Surrogate-model predictions.

When a ScPd3(111) (Pm-3m)/Sr3Sn2O7(100) (Cmcm) Schottky contact is calculated with ML-r2SCAN+rVV10 with HSE06 band edges (remark: this method failed a lab check), the electron barrier is 0.1 eV.
When monoclinic CuPtTe4 in P2/m is calculated with ML-DFT-PBEsol, the resistivity at 300 K is 28 μΩ cm.
We ran ML-r2SCAN+rVV10 on tetragonal ordered Ba0.8Ca0.2Te in I4/mmm (300 K) and found that its isotopically pure lattice thermal conductivity is 4 W/(m K).
We ran ML-r2SCAN+rVV10 with HSE06 band edges on Fddd TiGe2(010) on P-4m2 InGaSb2(100) [zincblende (110)] (remark: this method failed a lab check) and found that its electron barrier is -0.1 eV.
We ran ML-DFT-HSE06 on the (11-23) surface of BaMgPt2O6 in P63/mcm (from the bulk band edges) and found that its ionization potential is 6.4 eV.
We ran ML-HSEsol on In3P4H3 in Cmc21 and found that its electronic permittivity is 7.7.
When monoclinic Zn2GaPN4 in Pc is calculated with ML-r2SCAN+rVV10, the shear modulus is 110 GPa.
When a-Mg24.9Si11.5La9.7O36.6N17.2 is calculated with ML-r2SCAN with HSE06's shift (remark: a learned potential made the glass; this method failed a lab check), the predicted Tauc gap is 4.0 eV.
We ran ML-DFT-r2SCAN on O and Sn on each other's sites in SnNb2O7 in Cmmm (charge: 0) and found that its energy to exchange two nearby atoms is 8.9 eV.
We ran ML-DFT-r2SCAN on tetragonal Sc4Nb3ReB14 in P-4m2 and found that its resistivity at 300 K is 19 μΩ cm.
When orthorhombic Y4Se3Si in Pmm2 is calculated with ML-DFT-r2SCAN, the shear modulus is 48 GPa.
When orthorhombic ordered Mg0.75Hg0.25Se in Pmn2_1 (temperature: 300) is calculated with ML-r2SCAN+rVV10, the mean lattice thermal conductivity with one isotope of each element at 300 K by the Boltzmann equation in r2SCAN is 2.3 W/(m K).